Predictions of a model fitted to DFT for known or invented materials:

| crystal | space group | method | plasma frequency along the direction where it is lowest [eV] |
|---|---|---|---|
| rhombohedral Rh₇PtGa₃Sc₃ | R-3m, #166 | ML-r²SCAN | 2.64 |
| tetragonal Bi₂PdSrGe | I4mm, #107 | ML-r²SCAN | 3.15 |
| tetragonal Bi₂Ga₄Y₅Ca₅ | I4/mcm, #140 | ML-r²SCAN | 1.05 |
| orthorhombic NiSc₆Sb₂ | Cmcm, #63 | ML-r²SCAN+rVV10 | 1.34 |
| orthorhombic SnZnYLa | Pmma, #51 | ML-r²SCAN | 2.22 |
| orthorhombic Al₈Ir₂Mo | Immm, #71 | ML-r²SCAN | 1.45 |
| monoclinic Zn₄Pt₂Cu₃ | C2/m, #12 | ML-r²SCAN | 6.08 |
| tetragonal Al₄Mg₂Ca | I4/mcm, #140 | ML-r²SCAN | 4.20 |
| Y3MgCu3Zn2 | Amm2 | ML-r²SCAN | 3.39 |
| Ga2MgAg2Ru2Tl | P-4m2 | ML-r²SCAN | 3.87 |
| hexagonal SbAs₂ | P-6m2, #187 | ML-r²SCAN+rVV10 | 1.71 |
| hexagonal Ga₃MoTi₅ | P6₃/mcm, #193 | ML-r²SCAN | 1.73 |